Approximate values: calculated results with some random noise added.

For the Cu_Ga–B_Ga pair in zinc blende GaAs, the binding energy (> 0 is attractive) for Fermi level at the conduction band minimum at the approximate HSE06 level of theory is -0.20 eV.
The approximate r2SCAN data give the binding energy (> 0 is attractive) for P_Si⁺¹ + Va_O⁻¹ -> (P_Si–Va_O)⁰ for P on Si's site next to a vacancy of O in ZrSiO4 (I41/amd) as 1.53 eV.
Approximate PBE0 predicts the binding energy (> 0 is attractive) for Al_Ga⁰ + Va_In⁻² -> (Al_Ga–Va_In)⁻² for the Va_In–Al_Ga pair in InGaZnO₄ (P2/m, monoclinic, an ordered alloy) (remark: Al_Ga–v_In(-2) can rearrange into a lower defect; Al_Ga–v_In can rearrange into a lower defect) to be 0.27 eV.
The binding energy (> 0 is attractive) for F_O⁺¹ + Li_Ga⁺¹ -> (F_O–Li_Ga)⁺² that approximate PBE0 assigns to the Li_Ga–F_O pair in beta-Ga₂O₃ is about 0.4 eV.
At the approximate r2SCAN level, the binding energy (> 0 is attractive) for C_O⁰ + Li_Ga⁻² -> (C_O–Li_Ga)⁻² for the Li_Ga–C_O pair in β-Ga₂O₃ (remark: C_O–Li_Ga(-2) has rearranged away from the named sites) is -0.45 eV.
Property: binding energy (> 0 is attractive) for O_Se⁰ + Re_W⁰ -> (O_Se–Re_W)⁰; system: the Re_W–O_Se pair in 2H-WSe₂ (P6₃/mmc, hexagonal) (remark: the donor level of Re_W is probably too deep); approximate HSE06 value: -0.6 eV.
In the approximate HSE06 description of S on O's site next to Y on Hf's site in monoclinic HfO2 (P21/c) (remark: S_O–Y_Hf(+7) may not be converged; S_O(+8) may not be converged; the host may rearrange around Y_Hf(+1); a level of S_O–Y_Hf may be missing), the binding energy (> 0 is attractive) for Fermi level at the host's own trapped hole's level is 1.08 eV.
The approximate HSE06 prediction for the binding energy (> 0 is attractive) for La_Hf⁺¹ + Sn_Hf⁰ -> (La_Hf–Sn_Hf)⁺¹ of La on Hf's site next to Sn on Hf's site in monoclinic HfO2 (P21/c) (remark: the host may rearrange around La_Hf–Sn_Hf(+1); the host may rearrange around La_Hf(+1)) is 0.48 eV.
Turning to the Sc_Hf–Al_Hf pair in monoclinic HfO₂ (remark: the host may rearrange around Al_Hf–Sc_Hf(0)), the approximate HSE06 binding energy (> 0 is attractive) for Al_Hf⁰ + Sc_Hf⁰ -> (Al_Hf–Sc_Hf)⁰ amounts to 1.56 eV.
We report the approximate HSE06 binding energy (> 0 is attractive) for Fermi level at the host's own trapped hole's level for the Si_Sc–Si_Sc pair in cubic Sc₂O₃ (Ia-3, cubic) (remark: the host may rearrange around Si_Sc–Si_Sc(+4)) as about 1.1 eV.
Q: What is the approximate HSE06 binding energy (> 0 is attractive) for Fermi level at the valence band maximum for Si on As's site next to a vacancy of As in zinc-blende GaAs (F-43m) (remark: v_As can rearrange into a lower defect)? A: 0.8 eV.
